A fitted model's guesses for materials that may not exist (not first-principles results):

## rhombohedral ScNb2Pd (R3m)
ML-LDA results
elastic shear modulus: 50 GPa

## glassy (Zr0.9Ge0.1)O2
ML-r²SCAN with HSE06's shift results
remark: a learned potential made the glass; this method failed a lab check
estimated E_Tauc: 5.09 eV